Machine-learning estimates for materials that may not exist.

Within ML-r²SCAN, Y6Si2SeSb3 in C2/m is found to have a universal anisotropy index of 1.12.